Surrogate-model predictions

[ML-r2SCAN] Cu2O, interstitially diffusing La, q = +3, cuprite: migration barrier = 0.96 eV
[estimated HSE06] β-Ga2O3, first-neighbour pair formed by one Ga atom in an interstitial position and the Mo-on-Ga substitution (remark: shallow levels aren't counted): transition level above valence band (+4/+3) = 1.75 eV
[ML-predicted r2SCAN] SiC (F-43m), Y on Si moving with a neighbouring V_Si with charge +3, 3C: migration barrier = 5.15 eV
[ML-HSE06] α-quartz SiO2, Ga on Si's site next to Sb on Si's site: energy lowering upon pairing, Ga_Si(-1) + Sb_Si(-1) → Ga_Si–Sb_Si(-2) = -0.69 eV
[ML-HSE06] monoclinic HfO2 (P21/c), interstitial Cr next to interstitial Cu (remark: shallow levels aren't counted): transition level above valence band (+5/+4) = 1.68 eV
[ML-r2SCAN] LiTaO3, Ar(i) in charge state 0, rhombohedral: hopping barrier for long-range diffusion = 1 eV
[ML-estimated HSE06] zinc-blende SiGe, complex of substitutional Ag on the Ge site and the C-on-Si substitution at nearest-neighbour separation, an ordered alloy: binding energy (positive if they attract) (Ag_Ge(0) + C_Si(0) → Ag_Ge–C_Si(0)) = 0.62 eV
[ML-r2SCAN] Si (Fd-3m), vacancy-mediated Cr_Si (V_Si partner) in the +1 charge state, diamond-cubic: activation energy for migration = 1.35 eV
[ML-estimated HSE06] rhombohedral LaAlO3, nearest-neighbor pair of Se in place of one O atom and a Mn_La substitution: binding energy in the neutral charge state = 1.14 eV
[ML-HSE06] cubic Sc2O3, complex of Ge replacing a Sc atom and Zr on the Sc site: binding energy (attraction positive) for Ge_Sc(-1) + Zr_Sc(-1) → Ge_Sc–Zr_Sc(-2) = 0.61 eV
[ML-estimated HSE06] alpha-GaN, O at an interstitial site in the first coordination shell of Mg occupying one Ga site (remark: shallow levels aren't counted): energy of the 0/-1 transition above the valence band top = 1.19 eV
[surrogate HSE06] α-Al2O3, Zn on the Al sublattice as a nearest neighbour of the Be_i defect (remark: shallow levels aren't counted): depth of the +2/+1 level below the CBM = 8.04 eV
[ML-predicted HSE06] cubic InP (F-43m), tin on the indium site next to an extra, interstitial potassium atom: energy lowering upon pairing, Sn_In(+1) + K_i(+1) + 2 e⁻ → Sn_In–K_i(0) = -0.28 eV
[ML-estimated r2SCAN] fluorite CaF2, 0 state of mobile interstitial Ge: diffusion barrier = 0.76 eV
[estimated HSE06] orthorhombic Si2N2O, nearest-neighbour pair of Cl at a site normally held by N and a single H interstitial: binding energy (positive if they attract) (Cl_N(+2) + H_i(+1) → Cl_N–H_i(+3)) = -1.06 eV
[estimated HSE06] monoclinic ZrO2, Te on O's site next to interstitial Co: binding energy of the complex formed via Te_O(+1) + Co_i(+2) → Te_O–Co_i(+3) = 0.24 eV
[estimated HSE06] quartz-type GeO2, single Fe interstitial as a nearest neighbour of the Sc_Ge substitutional defect: binding energy of the complex formed via Sc_Ge(0) + Fe_i(+2) → Sc_Ge–Fe_i(+2) = 1.09 eV
[ML-estimated HSE06] CuAu-I ordered InGaAs2 (P-4m2), substitutional Li on the In site directly beside the S-on-As substitution, an ordered alloy: binding energy at E_F = the conduction band's bottom = 0.95 eV
[ML-estimated HSE06] tetragonal SrTiO3 (I4/mcm), Ti_O-Cl_i pair: binding energy (positive if they attract) (between neutral defects) = 1.01 eV
[ML-estimated HSE06] zinc-blende AlAs, interstitially diffusing Re [+1]: diffusion barrier = 1.48 eV
[estimated HSE06] bixbyite In2O3, Be_In-Na_In pair: reaction energy gain for Be_In(+1) + Na_In(0) → Be_In–Na_In(+1) = 1.5 eV
[ML-predicted HSE06] wurtzite ZnO (P63mc), As on the O sublattice directly beside substitutional In on the Zn site: charge-conserving binding energy for As_O(0) + In_Zn(+1) → As_O–In_Zn(+1) = 0.15 eV
[ML-HSE06] β-Si3N4, extra Na atom between lattice sites with the O_N substitutional defect as its nearest neighbour (remark: shallow levels aren't counted): transition level for +2/0 relative to the VBM = 2.8 eV
[ML-estimated HSE06] InGaZnO4 (P2/m), Zr atom occupying a Ga site beside substitutional W on the Zn sublattice, an ordered alloy (remark: shallow levels aren't counted): position of the +2/+1 level above the VBM = 2.89 eV
[surrogate HSE06] C (Fd-3m), palladium atom occupying a carbon site beside oxygen on the carbon site: stabilization energy of the pair in O_C(+1) + Pd_C(+1) → O_C–Pd_C(+2) = 3 eV
[estimated HSE06] 2H-AlN, complex of substitutional P on the Al sublattice and an extra, interstitial Cl atom: binding energy of the pair in charge state +2 = 0.55 eV
[surrogate HSE06] zinc-blende GaAs, one Cl atom in place of a host As atom and the As_Ga substitutional defect on neighbouring sites: neutral complex dissociation energy = 1.48 eV
[ML-HSE06] ZnTe (F-43m), N at an interstitial site directly beside one C atom in place of a host Te atom (remark: shallow levels aren't counted): thermodynamic +1/0 level above the valence band = 0.15 eV
[ML-estimated HSE06] HfSiO4 (I41/amd), vacant hafnium site beside gallium replacing a hafnium atom (remark: shallow levels aren't counted): transition level above valence band (0/-1) = 1.32 eV
[estimated HSE06] GaP, N_P with a neighbouring V_P with charge -1, zinc-blende: long-range migration barrier = 2.68 eV
[ML-HSE06] hexagonal BN, complex of In at a site normally held by B and B occupying one N site at nearest-neighbour separation: energy lowering upon pairing, B_N(+1) + In_B(+1) + h⁺ → B_N–In_B(+3) = 3.56 eV
[ML-predicted r2SCAN] WSe2, Ta atom at an interstitial site with charge +1, bulk 2H: energy barrier for diffusion (excluding formation) = 1.72 eV